A neutral O vacancy in ZnTiO3 in Pnma (O-rich) was studied in ML-r2SCAN, where its ΔE_f equals 5.0 eV. Within ML-r2SCAN, a neutral vacant bismuth site (Va_Bi) in Bi₂GeO₅ in Pnma (μ_Bi at the Bi-rich limit) is found to have a ΔE_f of 5.7 eV. Within ML-r2SCAN, a neutral vacant hydrogen site (Va_H) in C₈H₁₆B₂CaN₄ in Ccce (μ_H at the H-rich limit) is found to have a ΔE_f of 1.6 eV. A neutral O vacancy in Ba2Zn2B2O in P63/mmc (O-rich) was studied in ML-r2SCAN+rVV10, where its ΔE_f equals 5.9 eV.